Predictions of a model fitted to DFT for possibly hypothetical materials (not simulated directly)

Q: What does ML-r²SCAN+rVV10 give for the monoclinic Nb4In8Ni2Rh (13-3) surface [Cc, #9]?
A: The E_surf is 1.48 J/m^2.

Q: What does ML-r²SCAN+rVV10 with HSE06 band edges give for BaF2(111)/SrTiO3(110), lattice match 4?
A: The valence band offset ΔEv (positive if lower in SrTiO3) is -2.95 eV.

Q: What does ML-DFT-r2SCAN give for the orthorhombic IrCo2Al3 (151) surface [Cmmm, #65]?
A: The vacuum work function is 4.84 eV.

Task: estimate the ML-DFT-r2SCAN result for ZrIr2 on AlGaAs2(110).
Answer: interface energy E_int 0.76 J/m^2

Task: estimate the ML-DFT-r2SCAN result for Ti2H15C12Br9 [P-1].
Answer: r2SCAN electronic dielectric constant 3.46

Task: estimate the ML-r²SCAN+rVV10 with HSE06 band edges result for the Sn(101)–monolayer SnSe interface (remark: this method failed a lab check).
Answer: Ec − EF at the interface 0.74 eV

Q: What does ML-r²SCAN+rVV10 give for glassy scandium titanium oxide (Sc0.72Ti0.28O1.64) (remark: a learned potential made the glass)?
A: The mass density is 3.90 g/cm³.

Q: What does ML-DFT-r2SCAN give for hexagonal Sr2PdAs2 [P63/mmc, #194] (remark: without LO-TO splitting)?
A: The top zone-centre optical mode is 215 cm⁻¹.

Task: estimate the ML-DFT-r2SCAN result for Mn and Ta on each other's sites in Ta3Mn3Ni2Rh4 [C2/m] (charge: 0).
Answer: ΔE for site exchange of a nearby atom pair 0.18 eV

Q: What does ML-r²SCAN and r²SCAN+rVV10 give for hexagonal Na3Sr3Bi2P [P-62m, #189]?
A: The ion-clamped dielectric constant is 8.6.

Q: What does ML-DFT-HSE06 give for the Se self-interstitial (Se_i) in triclinic ScPSe3O [P-1, #2] (remark: further charges may be stable)?
A: The (+/0) CTL above the VBM is 0.70 eV.

Task: estimate the ML-DFT-r2SCAN result for the hexagonal Ca5Ru2O10 (10-13) surface [P63/mmc, #194] (from the bulk band edges).
Answer: ionization potential 4.65 eV

Q: What does ML-r²SCAN+rVV10 give for glassy Y30.7Zr10.1Hf5O10.3N43.9 (remark: a learned potential made the glass)?
A: The elastic modulus (E) is 117 GPa.

Task: estimate the ML-r²SCAN+rVV10 result for monoclinic C4H20I8Sr2O4As2 [P21/c, #14].
Answer: CBM effective mass 2.24 m_0

Q: What does ML-r²SCAN+rVV10 give for Pd(111) in contact with Ta3N5(110) (remark: this method failed a lab check)?
A: The interfacial work of separation is 2.02 J/m^2.

Task: estimate the ML-DFT-r2SCAN result for triclinic CrCd7Si8As4P12 [P1, #1].
Answer: K0 77 GPa

Q: What does ML-DFT-r2SCAN give for the (100) surface of Nb4N5 [I4/m]?
A: The E_surf is 1.74 J/m^2.

Q: What does ML-DFT-r2SCAN give for monoclinic Mg5In5Sn2 [C2/m, #12]?
A: The ωp is 6.65 eV.

Task: estimate the ML-r²SCAN+rVV10 result for glassy Si23.7Al11.4La6.1B2.6O13.5N42.7 (remark: a learned potential made the glass).
Answer: formation energy -1.68 eV atom⁻¹

Task: estimate the ML-HSE06+SOC result for the InxGa1−xAs (x = 0.8125)/AlAs1−xPx (x = 0.0625) heterojunction, (001) orientation, at the in-plane lattice constant of GaAs (remark: this method failed a lab check).
Answer: valence band offset ΔEv (positive if lower in AlAs0.9375P0.0625) 0.86 eV

Q: What does ML-DFT-r2SCAN give for the rhombohedral ZrTa2Mn9 (11-20) surface [R-3m, #166]?
A: The vacuum work function is 4.06 eV.

Task: estimate the ML-r²SCAN with hybrid band edges result for amorphous Ge0.7Ga0.3O1.85 on GaN (remark: a learned potential made the glass; this method failed a lab check).
Answer: conduction band offset ΔEc (positive if lower in GaN) 0.86 eV

Task: estimate the ML-r²SCAN+rVV10 with HSE06 band edges result for Pt(001) in contact with LaGaO3(010).
Answer: Ec − EF at the interface 3.30 eV

Task: estimate the ML model of the study of adsorption in HSE06+D4 (starting from r²SCAN's structures) result for the orthorhombic KMo2(PO4)3 (100) surface [Pbcn, #60].
Answer: HSE06-D4 adsorption energy of OH -0.60 eV

Q: What does ML-r²SCAN+rVV10 with HSE06 band edges give for Fe4N(111) deposited on BaSrTi2O6(110) [perovskite (100)] (remark: this method failed a lab check)?
A: The Ec − EF at the interface is 0.39 eV.

Q: What does ML-DFT-HSE06 give for monoclinic Cs2CoPt2O6 [C2/m, #12]?
A: The estimated energy band gap is 3.19 eV.

Task: estimate the ML-r²SCAN with HSE06 band edges result for AuGa on AlN(10-10) (remark: this method failed a lab check).
Answer: Ec − EF at the interface 2.68 eV

Task: estimate the ML-DFT-r2SCAN result for the interface between LuHf and amorphous ZrO2, interfacial oxygen 2 nm⁻² (remark: a learned potential made the glass; this method failed a lab check).
Answer: effective workfunction Φ_eff 3.52 eV

Task: estimate the ML-DFT-HSE06 result for tetragonal RbBiTeWO8 [I-4, #82].
Answer: estimated energy band gap 4.10 eV

Q: What does ML-r²SCAN with HSE06 band edges give for HfRu on ZnO(10-10) (remark: this method failed a lab check)?
A: The Ec − EF at the interface is -0.21 eV.

Task: estimate the ML-DFT-r2SCAN result for amorphous Sb82Zr11Ge7 oxide (remark: a learned potential made the glass).
Answer: dielectric constant κ (static) 15.3

Task: estimate the ML-r²SCAN+rVV10 result for triclinic Zn7HgH8C4Br2O9 [P1, #1].
Answer: CBM effective mass 1.01 m_0